Surrogate-model predictions for materials that may not exist:

ML-r2SCAN+U and PBEsol+U predicts that Cd4MgO5 in P3m1 has a static k value of 12.
ML-DFT (r2SCAN) gives rhombohedral LaSb5O12 in R-3m a static k value of 12.
ML-r2SCAN and r2SCAN+rVV10 predicts that hexagonal BSb (boron antimonide) in P6_3mc has a static k value of 11.
ML-HSEsol gives monoclinic LiMgAlSe3 in Cc a static k value of 7.
ML-DFT (r2SCAN) gives tetragonal Nd2Mo5P3O22 in I4_1/a a static k value of 12.
ML-r2SCAN and HSE06 predicts that Mg2VO4Br in Pbcm has a static k value of 8.
ML-r2SCAN, with HSE06's ε∞ predicts that rhombohedral NdDy3Si4O14 in R-3m has a static k value of 17.
ML-r2SCANh predicts that monoclinic MgAl2S4 (magnesium thioaluminate) in P2_1/c has a static k value of 7.
ML-r2SCAN+U and HSE06 gives rhombohedral GaTiV2O6 in R3 a static k value of 22.
ML-r2SCAN+U and PBEsol+U predicts that trigonal SrVIrO6 in P312 has a static k value of 27.
ML-r2SCAN+U and HSE06 gives rhombohedral MnSn4(PO4)6 in R-3 a static k value of 7.
ML-DFT (r2SCAN) gives NaPmP2O6 in Fmm2 a static k value of 8.
ML-r2SCANh gives TiAg8Te2Se4 in Pmn21 a static k value of 16.
ML-r2SCAN+U and HSE06 gives trigonal ZnFe4CuO8 in P312 a static k value of 16.
ML-DFT (r2SCAN) gives rhombohedral Ba2Ti6O13 in R32 a static k value of 40.
ML-hybrid DFT (HSE06) gives BaYFeO4 in Pca21 a static k value of 19.